{"compound": "a-Hf0.8N0.2O1.9/GaN interface", "method": "ML-r2SCAN with hybrid band edges", "remark": "a learned potential made the glass; this method failed a lab check", "CBO (Hf0.8N0.2O1.9 relative to GaN) [eV]": 1.67}
{"compound": "Fm-3m TaN(100) on F-43m CdS(110)", "method": "ML-r2SCAN+rVV10", "remark": "this method failed a lab check", "work per unit area to separate the interface into two free surfaces [J/m^2]": 1.12}
{"compound": "orthorhombic ZnSiP2", "space_group": "Pna2_1, #33", "system": "(100) surface", "method": "ML-r2SCAN", "IP [eV]": 5.57}
{"compound": "P63/mmc ZrNi3(0001) on P42/mnm ZnF2(101)", "method": "ML-r2SCAN+rVV10 with HSE06 band edges", "remark": "this method failed a lab check", "Schottky barrier to the conduction band [eV]": 1.47}